Q: What does ML-r2SCAN+rVV10 shifted to the HSE06 gap give for KMg2In2Cl7 (space group C2/m)?
A: The onset of direct absorption at 10 per μm is 4.57 eV.

Q: What does ML-r2SCAN+U shifted to the HSE06 gap give for monoclinic RuK2I2Cl4 (space group #12)?
A: The onset of direct absorption at 10 per μm is 2.24 eV.

Q: What does ML-r2SCAN shifted to the HSE06 gap give for orthorhombic Sc2SrS4 (space group #62)?
A: The onset of direct absorption at 10 per μm is 3.50 eV.

Task: estimate the ML-r2SCAN+U shifted to the HSE06 gap result for Ca7FeSi4O16 (space group P-1).
Answer: onset of direct absorption at 10 per μm 6.62 eV

Q: What does ML-r2SCAN shifted to the HSE06 gap give for monoclinic FeNaCsCF9 (space group #6)?
A: The onset of direct absorption at 10 per μm is 5.67 eV.

Task: estimate the ML-r2SCAN+U shifted to the HSE06 gap result for tetragonal VCoMg30O32 (space group #123).
Answer: onset of direct absorption at 10 per μm 5.80 eV

Q: What does ML-r2SCAN+rVV10 shifted to the HSE06 gap give for monoclinic Sn3InAl3Ge9As4 (space group #5)?
A: The onset of direct absorption at 10 per μm is 1.80 eV.

Q: What does ML-r2SCAN shifted to the HSE06 gap + spin-orbit coupling give for hexagonal FrCaCO3F (space group #187)?
A: The onset of direct absorption at 10 per μm is 7.92 eV.

Task: estimate the ML-r2SCAN+U+rVV10 shifted to the HSE06 gap result for PbZnMnF6 (space group P-31c).
Answer: onset of direct absorption at 10 per μm 6.27 eV

Task: estimate the ML-r2SCAN+rVV10 shifted to the HSE06 gap result for tetragonal Na2CsHTe (space group #123).
Answer: onset of direct absorption at 10 per μm 3.95 eV

Q: What does ML-r2SCAN shifted to the HSE06 gap give for tetragonal Cd3Ba6As2O14 (space group #107)?
A: The onset of direct absorption at 10 per μm is 4.75 eV.

Task: estimate the ML-r2SCAN shifted to the HSE06 gap result for hexagonal Y3NaGeS7 (space group #173).
Answer: onset of direct absorption at 10 per μm 3.88 eV

Task: estimate the ML-r2SCAN shifted to the HSE06 gap result for monoclinic Ga2CaO4 (space group #10).
Answer: onset of direct absorption at 10 per μm 5.73 eV

Q: What does ML-r2SCAN shifted to the HSE06 gap give for AgIn(CO3)2 (space group C2/c)?
A: The onset of direct absorption at 10 per μm is 6.32 eV.

Q: What does ML-r2SCAN+rVV10 shifted to the HSE06 gap give for CdAlSbTe (space group Pmm2)?
A: The onset of direct absorption at 10 per μm is 2.70 eV.

Task: estimate the ML-r2SCAN+rVV10 shifted to the HSE06 gap result for trigonal SrCdO2H2F2 (space group #156).
Answer: onset of direct absorption at 10 per μm 6.09 eV

Task: estimate the ML-r2SCAN shifted to the HSE06 gap + spin-orbit coupling result for tetragonal Ac2SnS4 (space group #122).
Answer: onset of direct absorption at 10 per μm 2.79 eV

Q: What does ML-r2SCAN shifted to the HSE06 gap give for triclinic C22H18N4O6 (space group #2)?
A: The onset of direct absorption at 10 per μm is 3.50 eV.

Task: estimate the ML-r2SCAN shifted to the HSE06 gap result for NaMoSbO6 (space group Ima2).
Answer: onset of direct absorption at 10 per μm 4.28 eV

Task: estimate the ML-r2SCAN shifted to the HSE06 gap result for Sb2OSeS (space group C2/m).
Answer: onset of direct absorption at 10 per μm 2.45 eV

Q: What does ML-r2SCAN shifted to the HSE06 gap + spin-orbit coupling give for triclinic Cs4Na4Po3As2Pb2 (space group #1)?
A: The onset of direct absorption at 10 per μm is 1.53 eV.

Task: estimate the ML-r2SCAN+rVV10 shifted to the HSE06 gap result for trigonal LiI (space group #156).
Answer: onset of direct absorption at 10 per μm 6.22 eV

Task: estimate the ML-r2SCAN+rVV10 shifted to the HSE06 gap result for tetragonal B4Se3SO4F28 (space group #119).
Answer: onset of direct absorption at 10 per μm 6.44 eV

Task: estimate the ML-r2SCAN+rVV10 shifted to the HSE06 gap result for RaAgCrTe3 (space group P21/m).
Answer: onset of direct absorption at 10 per μm 1.53 eV

Task: estimate the ML-r2SCAN+rVV10 shifted to the HSE06 gap result for monoclinic O15H22N2 (space group #4).
Answer: onset of direct absorption at 10 per μm 7.42 eV

Task: estimate the ML-r2SCAN+rVV10 shifted to the HSE06 gap result for CsIn2AcBr6 (space group R3).
Answer: onset of direct absorption at 10 per μm 4.11 eV

Q: What does ML-r2SCAN shifted to the HSE06 gap give for monoclinic RuInBa2O6 (space group #12)?
A: The onset of direct absorption at 10 per μm is 3.03 eV.

Q: What does ML-r2SCAN+rVV10 shifted to the HSE06 gap give for tetragonal ZrSr3O5 (space group #140)?
A: The onset of direct absorption at 10 per μm is 5.72 eV.

Q: What does ML-r2SCAN shifted to the HSE06 gap give for rhombohedral Ta2Ba4TeO12 (space group #160)?
A: The onset of direct absorption at 10 per μm is 5.49 eV.

Task: estimate the ML-r2SCAN+rVV10 shifted to the HSE06 gap result for Tc3SBr6Cl (space group P3m1).
Answer: onset of direct absorption at 10 per μm 1.97 eV

Q: What does ML-r2SCAN+rVV10 shifted to the HSE06 gap give for hexagonal PbMg2As2 (space group #194)?
A: The onset of direct absorption at 10 per μm is 1.80 eV.

Q: What does ML-r2SCAN+U shifted to the HSE06 gap give for Mn4Nb2O9 (space group Cc)?
A: The onset of direct absorption at 10 per μm is 3.78 eV.